Surrogate-model predictions

Mobile interstitial Fe carrying total charge +2 in GeO2 (P42/mnm) (rutile) was studied in ML-HSE06, where its migration barrier equals 0.61 eV.

Within ML-estimated HSE06, a complex of one Na atom in an interstitial position and one Sb atom in place of a host Ti atom at nearest-neighbour separation in rutile TiO2 (P42/mnm) is found to have an energy lowering upon pairing, Sb_Ti(0) + Na_i(+1) → Sb_Ti–Na_i(+1) of -0.02 eV.

Within surrogate HSE06, F on O's site next to interstitial Co in monoclinic HfO2 (P21/c) is found to have a binding energy (positive if they attract) (Fermi level at mid-gap) of -0.14 eV.

The Be_Ga-F_As complex in zinc-blende GaAs was studied in surrogate HSE06, where its E_B (neutral) equals 1.45 eV.